Surrogate-model predictions

ML-r2SCAN+rVV10 run on Y2C(10-14) [R-3m]/Na(111) [Im-3m] finished: work of separation = 0.69 J/m²
ML-r2SCAN+rVV10 run on Pnma TiSi(001) on P213 CoSi(100) finished: work of separation = 2.88 J/m²